# ML estimates

Fe0.88B0.06Si0.06 metallic glass; ML-r2SCAN (remark: a learned potential made the glass); energy of formation: 0.05 eV/atom